Surrogate-model predictions for known or invented materials (not calculations)

compound  symmetry  functional  mh* [m₀]
La5C2Br9  P-1  ML-r2SCAN meta-GGA  7.6
Ag7SbS6  P213, no. 198  ML-r2SCAN meta-GGA  3.13